| Crystal | Symmetry | Theory | Estimated band gap [eV] |
|---|---|---|---|
| Sn4Sb4Te9WSe3 | I222, No. 23 | ML-r²SCAN+rVV10 | 0.00 |